Approximate values: calculated results with some random noise added.

We consider Y on Zr's site next to a vacancy of O in monoclinic ZrO2 (P21/c), for which the approximate DFT-r2SCAN (0/-1) charge transition level above the VBM is 4.02 eV.
We report the approximate DFT-HSE06 metastable (+3/+2) charge transition level below the CBM for Al on Zn's site next to a vacancy of S in zinc-blende ZnS (F-43m) as 2.23 eV.
In the case of a RhAs contact on 3C-SiC(110) (remark: this method failed its lab check), the barrier height Φ_Bn from approximate r2SCAN with HSE06 band edges is about 1.2 eV.
For Sn_Ga or Sn_In at the In0.25Ga0.75N/GaN(0001) interface (sheet concentration of 2.85×10¹⁴ atoms/cm²), we find the approximate DFT-HSE06 energy for Ga-site substitution in the GaN interior with respect to the main interfacial site to be 0.28 eV.
At the approximate DFT-HSE06 level, the binding energy E_b for neutral pair from neutral constituents (positive if bound) for a complex of tellurium at the antimony position and silicon at the antimony position (Te_Sb–Si_Sb) in zinc-blende gallium antimonide (F-43m, No. 216) is 1.06 eV.
Approximate PBE0 puts the (+2/+1) charge transition level above the VBM for a complex of an oxygen vacancy and silicon at the aluminum position (V_O–Si_Al) in alpha-aluminum oxide (remark: Si_Al–v_O can rearrange into a lower defect) at 3.18 eV.
In approximate DFT-HSE06, the binding energy E_b for neutral pair from neutral constituents (positive if bound) associated with a complex of oxygen at an interstitial site and gallium at the silicon position (O_i–Ga_Si) in 4H-silicon carbide is 1.2 eV.
The predicted GB segregation energy E_seg per defect for the Cl-doped Ir Σ9(221) grain boundary (small-volume substitutional site), using approximate r2SCAN (Ansatz, on a learned potential's structure, mesh ang: 32), is -1.78 eV.
Question: For a complex of yttrium at the hafnium position and silicon at the hafnium position (Y_Hf–Si_Hf) in m-hafnia (remark: the host may rearrange around Si_Hf–Y_Hf(+1)), what is the (+2/+1) charge transition level below the CBM in approximate DFT-HSE06? Answer: 5.13 eV.
We consider I-42m Ag2ZnSnS4(001) on P213 ZrOS(100), for which the approximate r2SCAN+rVV10 with HSE06 band edges conduction band offset E_c(Ag2ZnSnS4) − E_c(ZrOS) is about -2.39 eV.
With the approximate r2SCAN (VASP, relaxed) functional, the n-SBH change for B substituting for Si on the film side of the a-Ti0.50(Si,Ge)0.50/Si0.5Ge0.5 contact (site 4, coordinated to 3 Ti, 2 Ge and 2 Si, sample 4) works out to about 0.0 eV.
When a complex of copper at an interstitial site and carbon at the oxygen position (Cu_i–C_O) in monoclinic hafnia (P21/c, No. 14) (remark: the host may rearrange around C_O–Cu_i(-3); a level of C_O–Cu_i may be missing) is treated with approximate DFT-HSE06, the metastable (-2/-3) charge transition level below the CBM is about 0.32 eV.
For Mg on Hf's site next to interstitial H in HfO2 (Pca21), we find the approximate DFT-r2SCAN (-1/-3) charge transition level above the VBM to be about 3.83 eV.
We report the approximate DFT-HSE06 bulk-to-interface segregation energy ΔE_seg (In0.5Ga0.5P bulk reference) for substitutional Sn on the Al, Ga or In site at the In0.5Al0.5P/In0.5Ga0.5P(001) heterointerface (sheet concentration of 1.55×10¹⁴ atoms/cm²) as about -0.01 eV.
We report the approximate DFT-HSE06 binding energy E_b for neutral pair from neutral constituents (positive if bound) for a complex of zirconium at the hafnium position and strontium at the hafnium position (Zr_Hf–Sr_Hf) in polar orthorhombic hafnia (Pca21, No. 29) as about 0.54 eV.
